Estimates, from a fitted model

# ML-estimated highest phonon frequency [cm-1]; ML-estimated Debye temperature Θ_D [kelvins]; ML-estimated enthalpy of formation from the elements [eV per atom]; ML-estimated shear modulus [GPa]
CdH4Pb2(ClO2)2 2374 207 -1.16 14.6
TlNbGe3O9 (P-6c2) 982 358 -2.01 35.2
CsBaAlF6 (P2_1/c) 625 266 -3.86 19.3
ZnH2SeO5 2475 360 -1.15 25.7
Rb2AgInCl6 300 184 -1.63 10.8
As2CoIn2 260 237 -0.22 33.7
Rb3Cr2H9 1728 225 -0.17 8.0
TbRb2AgBr6 197 137 -1.83 8.4
Co0.8Ni0.2Sb3 264 292 -0.14 57
PSBr 536 165 -0.36 7.9
LaTlSe2 150 171 -1.58 19.5
CsNaPdC2 1862 201 -0.04 14.9
As3Ag11Se16 271 157 -0.10 11.7
Nb3Ga2N 556 411 -0.71 106
BaNaF3 339 352 -3.71 30.8
LaOsP3 440 372 -0.95 73